Surrogate-model predictions

compound  symmetry  system  theory  remark  result
zinc-blende ZnTe  -  Be occupying one Zn site and C substituting for Zn side by side  estimated HSE06  shallow levels aren't counted  transition level above valence band (+2/0) 0.79 eV
bixbyite Y2O3  -  complex of S at a site normally held by O and a single Hf atom replacing Y at nearest-neighbour separation  ML-HSE06  shallow levels aren't counted  ε(0/-1) above the valence band maximum 5.29 eV
hafnon (HfSiO4)  -  Ga_Si-Sc_Si pair  ML-HSE06  shallow levels aren't counted  transition level for +2/+1 relative to the VBM 0.14 eV
wurtzite ZnO  -  I on O's site next to a vacancy of Zn  ML-predicted HSE06  shallow levels aren't counted  thermodynamic +2/+1 level above the valence band 0.45 eV
polar orthorhombic HfO2  Pca21  Sc on Hf's site next to Ta on Hf's site  ML-HSE06  shallow levels aren't counted  -5/-6 level, VBM-referenced 5.84 eV
wurtzite AlN  P63mc  N vacancy beside a Mo atom occupying an Al site  ML-predicted HSE06  shallow levels aren't counted  (0/-1) level measured from the valence band maximum 4.15 eV
4H-SiC  -  1NN complex of Cl occupying one C site with one O atom in place of a host C atom  ML-HSE06  shallow levels aren't counted  transition level above valence band (+5/+3) 0.49 eV
zinc-blende GaAs  F-43m  substitutional Mg on the Ga sublattice beside substitutional Ag on the Ga sublattice  ML-predicted HSE06  shallow levels aren't counted  ε(0/-1) − E_V 0.1 eV